an ML model of a dielectric-dependent hybrid + SOC gives the junction between LaAl₀.₅Lu₀.₅O₃ and LaGa₀.₇₅Sc₀.₂₅O₃, pseudomorphic on KNbO₃(001) (remark: this method failed a lab check) a VBO (LaAl₀.₅Lu₀.₅O₃ − LaGa₀.₇₅Sc₀.₂₅O₃) of 0.21 eV.
an ML model of a dielectric-dependent hybrid + SOC gives La0.5Bi0.5ScO3/PbTiO3 on Ba0.5Ca0.5TiO3(001) (remark: this method failed a lab check) a VBO (La₀.₅Bi₀.₅ScO₃ − PbTiO₃) of -0.16 eV.
an ML model of a dielectric-dependent hybrid + SOC predicts that Sr0.5Pb0.5SnO3/PbSnO3 on Ba0.5Pb0.5HfO3(001) (remark: this method failed a lab check) has a VBO (Sr₀.₅Pb₀.₅SnO₃ − PbSnO₃) of -0.12 eV.
an ML model of a dielectric-dependent hybrid + SOC predicts that the junction between LaAl₀.₂₅Lu₀.₇₅O₃ and LaAl₀.₅Lu₀.₅O₃, pseudomorphic on CaHfO₃(001) (remark: this method failed a lab check) has a VBO (LaAl₀.₂₅Lu₀.₇₅O₃ − LaAl₀.₅Lu₀.₅O₃) of 0.26 eV.
an ML model of a dielectric-dependent hybrid + SOC predicts that the junction between PbTiO₃ and SrSn₀.₇₅Ti₀.₂₅O₃, pseudomorphic on PbTiO₃(001) (remark: this method failed a lab check) has a VBO (PbTiO₃ − SrSn₀.₇₅Ti₀.₂₅O₃) of 1.57 eV.
an ML model of a dielectric-dependent hybrid + SOC predicts that the junction between SrZr₀.₂₅Sn₀.₇₅O₃ and Ba₀.₅Sr₀.₅Hf₀.₂₅Ti₀.₇₅O₃, pseudomorphic on K₀.₅Na₀.₅NbO₃(001) (remark: this method failed a lab check) has a VBO (SrZr₀.₂₅Sn₀.₇₅O₃ − Ba₀.₅Sr₀.₅Hf₀.₂₅Ti₀.₇₅O₃) of -0.79 eV.
an ML model of a dielectric-dependent hybrid + SOC gives the junction between Ba₀.₅Sr₀.₅Sn₀.₅Ti₀.₅O₃ and BaZrO₃, pseudomorphic on PbSnO₃(001) (remark: this method failed a lab check) a VBO (Ba₀.₅Sr₀.₅Sn₀.₅Ti₀.₅O₃ − BaZrO₃) of 0.12 eV.
an ML model of a dielectric-dependent hybrid + SOC gives the junction between KNbO₃ and Sr₀.₅Pb₀.₅Hf₀.₇₅Ti₀.₂₅O₃, pseudomorphic on LaInO₃(001) (remark: this method failed a lab check) a VBO (KNbO₃ − Sr₀.₅Pb₀.₅Hf₀.₇₅Ti₀.₂₅O₃) of -0.53 eV.